A machine-learned model estimated all of the following values to approximate the stated functional; they are not calculations or measurements. Some random noise has been added.

Density functional theory with surrogate DFT-HSE06 puts the E$_{bind}$ (neutral pair from neutral constituents, positive means attraction) for the titanium–molybdenum complex ($\mathrm{Ti_{i}}$–$\mathrm{Mo_{Ca}}$) in cubic CaF$_2$ at 2.8 eV.
Modelling the (Sr<sub>Zn</sub> + O<sub>i</sub>) complex in zinc-blende ZnS with surrogate DFT-HSE06, one finds that the binding energy (positive if they attract) (between neutral defects) is 1.09 eV.
Modelling the S interstitial in the interfacial region of RhGa/SiGe (110) (remark: an idealized interface) with surrogate DFT-r2SCAN, one finds that the dopant segregation energy is about -2.4 eV.
Turning to Cu (111) in contact with RuO2 (110) (rutile structure) across an interface containing 2.6e14 O atoms per square centimetre (remark: not checked against measurements), the surrogate DFT-r2SCAN relaxed separation work (lower of the values for leaving the impurity on the film or on the substrate) amounts to 1.2 J/m^2.
We consider W on Ga's site next to interstitial Li in β-Ga2O3 (C2/m), for which the surrogate DFT-HSE06 E_bind for neutral pair from neutral constituents (isolated defects minus complex) is 0.03 eV.
With exchange and correlation described by surrogate DFT-HSE06, the binding energy (positive if they attract) (between neutral defects) for N on S's site next to Sb on S's site in 2H-MoS2 (P63/mmc) is about 0.5 eV.
For the binding energy E<sub>b</sub> (> 0 is attractive) for neutral defects for the complex formed by the Si vacancy and a Pd interstitial defect in 4H-carborundum, the surrogate DFT-HSE06 value is 8.6 eV.
Surrogate DFT-HSE06 | C on N's site next to Ni on B's site in BN (F-43m) | binding energy E_b (neutral pair from neutral constituents, energy released on pairing) | 1.8 eV
This section concerns C on N's site next to Nb on Si's site in beta-Si3N4 (P63/m), whose E_bind (> 0 is attractive) for neutral defects in surrogate DFT-HSE06 is about 4.26 eV.
Surrogate DFT-HSE06 E_bind for neutral pair from neutral constituents (positive if bound) for a defect pair of the sodium interstitial and fluorine at a substitutional site (Naᵢ–F_Si) in diamond cubic Si (#227): about 2.3 eV.
The surrogate DFT-r2SCAN result for the segregation energy per dopant atom of Sn at a site normally held by Si at the plane of contact between Ta5Si3 and Si (111) (remark: an idealized interface) is -0.3 eV.
